# Predictions of a model fitted to DFT (not calculations)

We ran ML-r²SCAN+rVV10 on I4/mmm NbPd3(001) on P-3m1 Ho2O2Se(0001) and found that its interface dipole is 1.82 eV. We ran ML-r²SCAN+rVV10 on a film of TbMg(110) on Cu₃VSe₄(110) and found that its interface dipole is -0.33 eV. When Fd-3m LaPt2(110) on F-43m CdS(110) is calculated with ML-r²SCAN+rVV10, the interface dipole is -1.59 eV. We ran ML-r²SCAN+rVV10 on a film of BaMg₂Bi₂(0001) on cubic C(111) and found that its interface dipole is -2.51 eV. We ran ML-r²SCAN+rVV10 on a film of Th(111) on CdCl₂(0001) and found that its interface dipole is -0.68 eV. When Immm RbO(011) on P63/mmc MoTe2(0001) is calculated with ML-r²SCAN+rVV10, the interface dipole is -2.43 eV. When a film of WB₂(0001) on MoSe₂(0001), lattice match 2 is calculated with ML-r²SCAN+rVV10, the interface dipole is 0.35 eV. When a film of SnS₂(0001) on Ba₃P₄(110) is calculated with ML-r²SCAN+rVV10, the interface dipole is 2.30 eV. When a film of Y₂Ti₂O₇(110) on trigonal SiO₂(10-11), lattice match 2 is calculated with ML-r²SCAN+rVV10, the interface dipole is -3.31 eV. We ran ML-r²SCAN+rVV10 on a film of tetragonal MoO₂(100) on CuGaS₂(110), lattice match 2 and found that its interface dipole is 0.76 eV. We ran ML-r²SCAN+rVV10 on a film of ZrTe₂(0001) on Ge(100), lattice match 3 and found that its interface dipole is 0.48 eV. We ran ML-r²SCAN+rVV10 on a film of NaI(110) on SrY₂O₄(100) and found that its interface dipole is 1.40 eV. When a film of Nb(110) on AlInP₂(100) [zincblende (110)] is calculated with ML-r²SCAN+rVV10, the interface dipole is 0.21 eV. When a film of SrCaSn(100) on cubic PbTiO₃(100) is calculated with ML-r²SCAN+rVV10, the interface dipole is -1.38 eV. When a film of HfS₃(001) on orthorhombic perovskite BaTiO₃(100) is calculated with ML-r²SCAN+rVV10, the interface dipole is -0.52 eV. When a film of Al(111) on Rb₂PtCl₆(111) is calculated with ML-r²SCAN+rVV10, the interface dipole is -0.97 eV. We ran ML-r²SCAN+rVV10 on a film of Se(10-10) on BaSb₂O₆(10-12) and found that its interface dipole is -0.44 eV. We ran ML-r²SCAN+rVV10 on a film of CsAu(100) on SrCuAs(0001) and found that its interface dipole is 1.84 eV. When a film of InVO₄(010) on LuOCl(01-12) (R-3m), lattice match 2 is calculated with ML-r²SCAN+rVV10, the interface dipole is 0.65 eV. We ran ML-r²SCAN+rVV10 on F-43m CdS(110) on P42/mnm ZnSb2O6(100) and found that its interface dipole is -0.95 eV. When a film of BaAg₂(011) on TlInS₂(0001) is calculated with ML-r²SCAN+rVV10, the interface dipole is -1.04 eV. We ran ML-r²SCAN+rVV10 on P4/mmm NbRu(101) on R3m CsGeI3(11-20) and found that its interface dipole is -0.61 eV. We ran ML-r²SCAN+rVV10 on a film of KH(100) on PtO₂(100), lattice match 2 and found that its interface dipole is -3.54 eV. We ran ML-r²SCAN+rVV10 on a film of Re(0001) on Mg₂Sn(110), lattice match 2 and found that its interface dipole is 1.25 eV.